# Approximate values from a learned model for materials that may not exist (not calculations)

According to ML-DFT-r2SCAN, W3V/amorphous HfO2 (remark: a learned potential made the glass) has an unrelaxed work of separation of 3.11 J/m^2.

According to ML-r2SCAN+rVV10 with HSE06 band edges, Pm-3m Ti3AlC(100) on P63/mmc BaAgP(10-10) (remark: this method failed a lab check) has an n-type Schottky barrier of 0.50 eV.

At the ML-DFT-HSE06 level, a (010)-oriented surface of BiMnO(PO4) (Amm2) (from the bulk band edges) shows an ionization potential (IP) of 6.94 eV.

At the ML-HSE06 with spin-orbit coupling where it matters, averaged at 300 K level, Mg5SeS4 (Cmc21) (carriers: holes) shows a HSE06 mean hole effective mass mh* of 1.83 m0.

According to ML-DFT-r2SCAN, Si3Y (001) (Pmmn) has a work function Φ of 4.09 eV.

At the ML-r2SCAN with HSE06 band edges level, a Zn monovacancy in AgMgZnInTe4 (I-4) (at the chemical potential limit most favorable to the defect) (remark: further charges may be stable) shows a formation energy with the Fermi level at midgap of 0.81 eV.

At the ML-r2SCAN+rVV10 level, the rubidium neptunium chloride Rb2NpCl6 (P3m1) shows a conduction-band effective mass of 13.4 m0.

At the ML-r2SCAN+D3 level, amorphous Ge21Si79 (remark: a learned potential made the glass) shows a formation energy per atom of -0.47 eV atom⁻¹.

According to ML-DFT-HSE06, palladium dioxide (PdO2) (R-3m) has a predicted Eg of 2.71 eV.

At the ML-DFT-r2SCAN level, intermetallic PdZnAl4 (R3m) shows a bulk modulus K of 101 GPa.

At the ML-DFT-r2SCAN level, intermetallic La3AuZn (Cccm) shows a ħω_p of 2.86 eV.

At the ML-DFT-r2SCAN level, a-P8Se64Te28 (remark: a learned potential made the glass) shows a DC dielectric constant of 17.6.